amorphous 78SnO₂·17GeO₂·5ZnO by ML-r2SCAN with HSE06's shift (remark: a learned potential made the glass; this method failed a lab check) → predicted optical band gap (Tauc) 2.34 eV
amorphous Si₀.₈₂Nb₀.₁₄Mg₀.₀₄O₁.₆₅₈N₀.₂₄₈ by ML-r2SCAN with HSE06's shift (remark: a learned potential made the glass; this method failed a lab check) → predicted optical band gap (Tauc) 4.17 eV
amorphous Y₀.₆₈Sr₀.₃₂O₀.₅₃₆N₀.₅₃₆ by ML-r2SCAN with HSE06's shift (remark: a learned potential made the glass; this method failed a lab check) → predicted optical band gap (Tauc) 2.64 eV
amorphous 80.2ZrO₂-10.5Lu₂O₃-5.8La₂O₃-3.5HfO₂ (mol%) by ML-r2SCAN with HSE06's shift (remark: a learned potential made the glass; this method failed a lab check) → predicted optical band gap (Tauc) 5.17 eV
amorphous S81Zr19 oxide by ML-r2SCAN with HSE06's shift (remark: a learned potential made the glass; this method failed a lab check) → predicted optical band gap (Tauc) 5.39 eV
amorphous 24.2Al₂O₃-45.6HfO₂-20.1SiO₂-10.1Nb₂O₅ (mol%) by ML-r2SCAN with HSE06's shift (remark: a learned potential made the glass; this method failed a lab check) → predicted optical band gap (Tauc) 4.52 eV
amorphous 45.8TiO₂-42.5ZrO₂-11.7Nb₂O₅ (mol%) by ML-r2SCAN with HSE06's shift (remark: a learned potential made the glass; this method failed a lab check) → predicted optical band gap (Tauc) 4.19 eV
amorphous Al₀.₅₇Si₀.₄₃O₀.₆₈₆N₀.₆₈₆ by ML-r2SCAN with HSE06's shift (remark: a learned potential made the glass; this method failed a lab check) → predicted optical band gap (Tauc) 4.88 eV
amorphous 90.7TeO₂·9.3Nb₂O₅ by ML-r2SCAN with HSE06's shift (remark: a learned potential made the glass; this method failed a lab check) → predicted optical band gap (Tauc) 3.54 eV
amorphous Sr₀.₉₃Zr₀.₀₇O₀.₅₄₆N₀.₃₄₉ by ML-r2SCAN with HSE06's shift (remark: a learned potential made the glass; this method failed a lab check) → predicted optical band gap (Tauc) 2.37 eV
amorphous 37.9Na₂O-62.1HfO₂ (mol%) by ML-r2SCAN with HSE06's shift (remark: a learned potential made the glass; this method failed a lab check) → predicted optical band gap (Tauc) 5.02 eV
amorphous B44Hf35Si21 oxynitride with 46% N by ML-r2SCAN with HSE06's shift (remark: a learned potential made the glass; this method failed a lab check) → predicted optical band gap (Tauc) 4.08 eV
amorphous 28.6In₂O₃-32.9WO₃-14.3Ga₂O₃-24.3SnO₂ (mol%) by ML-r2SCAN with HSE06's shift (remark: a learned potential made the glass; this method failed a lab check) → predicted optical band gap (Tauc) 3.56 eV
amorphous Y82Zr12Ta6 oxide by ML-r2SCAN with HSE06's shift (remark: a learned potential made the glass; this method failed a lab check) → predicted optical band gap (Tauc) 5.16 eV
amorphous Ga₃₅Ge₃₁S₃₄ by ML-r2SCAN with HSE06's shift (remark: a learned potential made the glass; this method failed a lab check) → predicted optical band gap (Tauc) 0.99 eV
amorphous In₃₂Se₆₈ by ML-r2SCAN with HSE06's shift (remark: a learned potential made the glass; this method failed a lab check) → predicted optical band gap (Tauc) 1.34 eV
amorphous 61BaO-30SiO₂-9HfO₂ (mol%) by ML-r2SCAN with HSE06's shift (remark: a learned potential made the glass; this method failed a lab check) → predicted optical band gap (Tauc) 5.19 eV
amorphous Hf₀.₅₆Si₀.₂₇Al₀.₁₇O₁.₃₉₃N₀.₃₄₈ by ML-r2SCAN with HSE06's shift (remark: a learned potential made the glass; this method failed a lab check) → predicted optical band gap (Tauc) 4.39 eV
amorphous 78SiO₂-13Ta₂O₅-9ZnO (mol%) by ML-r2SCAN with HSE06's shift (remark: a learned potential made the glass; this method failed a lab check) → predicted optical band gap (Tauc) 5.32 eV
amorphous 85.7TeO₂-14.3Li₂O (mol%) by ML-r2SCAN with HSE06's shift (remark: a learned potential made the glass; this method failed a lab check) → predicted optical band gap (Tauc) 3.65 eV
amorphous Si50Zr31Ca19 oxide by ML-r2SCAN with HSE06's shift (remark: a learned potential made the glass; this method failed a lab check) → predicted optical band gap (Tauc) 5.75 eV
amorphous 82Al₂O₃·18Nb₂O₅ by ML-r2SCAN with HSE06's shift (remark: a learned potential made the glass; this method failed a lab check) → predicted optical band gap (Tauc) 4.45 eV
amorphous 83.7ZrO₂-16.3Y₂O₃ (mol%) by ML-r2SCAN with HSE06's shift (remark: a learned potential made the glass; this method failed a lab check) → predicted optical band gap (Tauc) 5.16 eV
amorphous 49.2HfO₂-26.7SiO₂-17.1ZrO₂-7Ta₂O₅ (mol%) by ML-r2SCAN with HSE06's shift (remark: a learned potential made the glass; this method failed a lab check) → predicted optical band gap (Tauc) 5.20 eV